# Properties predicted by machine learning for possibly hypothetical materials

[ML-r²SCAN+rVV10] WO8As2 (space group C2/m, #12): mean phonon frequency = 430 cm-1